Cu10 In4 P6 Pt5 (I4, no. 79) by ML-r2SCAN => shear modulus 42.0 GPa
Ba8 Ca1 Rh3 (R3̄m, no. 166) by ML-r2SCAN+rVV10 => shear modulus 5.7 GPa
Cu1 Si1 Zr2 (I4₁md, no. 109) by ML-r2SCAN => shear modulus 62 GPa
Ni1 P1 Si1 (F4̄3m, no. 216) by ML-r2SCAN => shear modulus 40.0 GPa
Al1 C3 Ti2 W2 (P6₃/mmc, no. 194) by ML-PBEsol => shear modulus 156 GPa
Ag5 Al3 Ba3 In3 Mg2 (Cmmm, no. 65) by ML-r2SCAN => shear modulus 22.0 GPa
B1 Cl3 H2 S1 (P2₁/c, no. 14) by ML-r2SCAN+rVV10 => shear modulus 4.85 GPa
Pm2 Pt1 (Cmmm, no. 65) by ML-r2SCAN => shear modulus 20.3 GPa
Co7 Nb3 V1 (P1̄, no. 2) by ML-r2SCAN => shear modulus 81 GPa
InFe4Sn3Hg4Ru4 (P-1) by ML-r2SCAN => shear modulus 28.4 GPa
Cr3 Mn3 Y7 Zr7 (P6₃mc, no. 186) by ML-r2SCAN => shear modulus 31.7 GPa
In1 Mg2 Y3 (P3̄m1, no. 164) by ML-r2SCAN => shear modulus 31.5 GPa
FePtIn2 (Pmmn) by ML-r2SCAN => shear modulus 37.9 GPa
F6 K2 Ti1 (P3̄m1, no. 164) by ML-r2SCAN => shear modulus 17.7 GPa
Cr1 Ga2 La3 Si4 Sn1 Ti4 (Imm2, no. 44) by ML-r2SCAN => shear modulus 59 GPa
Cu1 F5 La1 N25 Sn3 (P3, no. 143) by ML-r2SCAN => shear modulus 7.9 GPa
Ca1 Cu3 P2 (C2/m, no. 12) by ML-r2SCAN => shear modulus 49 GPa
Mn3 Ni1 Sb4 (I4/mmm, no. 139) by ML-r2SCAN => shear modulus 37.0 GPa
Fe3 In2 Si1 (P3̄m1, no. 164) by ML-r2SCAN => shear modulus 41.8 GPa
Au14 Cu7 La2 Y1 (I2₁2₁2₁, no. 24) by ML-r2SCAN => shear modulus 30.1 GPa
Ga1 Mg3 Rh3 (Cmmm, no. 65) by ML-r2SCAN => shear modulus 59 GPa
Au6 Ca10 La1 Li6 Y1 (Pc, no. 7) by ML-r2SCAN => shear modulus 11.7 GPa
Sr2MgIn4Zn3 (P-4m2) by ML-r2SCAN => shear modulus 25.6 GPa
Fr1 K1 O5 Te2 (Cmm2, no. 35) by ML-r2SCAN => shear modulus 12.8 GPa
SrHf2P2PbO11 (Cm) by ML-r2SCAN+rVV10 => shear modulus 53 GPa
Al1 Pd2 (Pnma, no. 62) by ML-r2SCAN => shear modulus 54 GPa
O9 P2 Sn4 (P1̄, no. 2) by ML-r2SCAN => shear modulus 12.7 GPa
Ba1 Bi2 Hf4 S12 (C2/m, no. 12) by ML-r2SCAN+rVV10 => shear modulus 19.4 GPa
Mg2 Pd3 (Immm, no. 71) by ML-r2SCAN => shear modulus 41.9 GPa
B4 Se7 Sr1 (Pmn2₁, no. 31) by ML-r2SCAN => shear modulus 39.9 GPa
Cu4 Pt5 Ti1 (Cmmm, no. 65) by ML-r2SCAN => shear modulus 77 GPa
In1 Mg2 Y1 (F4̄3m, no. 216) by ML-r2SCAN => shear modulus 27.6 GPa